Estimates from a network trained on simulations for possibly hypothetical materials (not simulated directly):

According to ML-r2SCAN, Cs8 F24 Sc1 Tl4 Y3 [P1] has a hole eff. mass of 4.5 m₀.
According to ML-r2SCAN, averaged at 300 K, over all directions, Mg5SeTe4 [P-3m1] has an average hole effective mass of 0.69 m₀.